Task: estimate the ML-r2SCAN result for the (101̄0) C₃RhRu₄Tc₂ surface (#144).
Answer: E_surf 2.80 J/m^2

Task: estimate the ML-r2SCAN result for the (001) CoHf₄Mn₃ surface (#10).
Answer: E_surf 1.84 J/m^2

Q: What does ML-r²SCAN+rVV10 give for the (100) Ba₅I₄Tl surface (#87)?
A: The E_surf is 0.38 J/m^2.

Task: estimate the ML-r2SCAN result for the (001) La₄N₄Zr surface (#87).
Answer: E_surf 0.75 J/m^2